film of cubic GeTe(100) on tetragonal CdSiAs2(110); ML-r²SCAN+rVV10 with HSE06 band edges; valence offset (film less substrate) 0.67 eV
CsMgBeP2O7 (Pmc21, No. 26); ML-DFT-r2SCAN; mean electron mass 0.64 electron masses
Fe2CoSi (F-43m), neutral Fe vacancy, Fe-rich; ML-DFT-r2SCAN; defect formation energy 0.74 eV
InAs/Zn0.8125Cd0.1875Te on InP(001); ML-HSE06 with spin–orbit coupling (remark: this method failed a lab check); electron barrier from the first layer into the second 1.44 eV
BaAlSbSe4 (P21/m), temperature: 300; ML-r²SCAN+rVV10; mean lattice thermal conductivity with one isotope of each element at 300 K by the Boltzmann equation in r2SCAN 0.71 W/(m K)
Mg2Pa(PO4)2 (P-3, No. 147); ML-DFT-HSE06; estimated band gap 3.14 eV
TaTeN(010) (C2/m, No. 12), from the bulk band edges; ML-DFT-HSE06; ionization potential 5.11 eV
scandium in cobalt at 850 K; ML-DFT-r2SCAN; free energy of segregation to grain boundaries -0.77 eV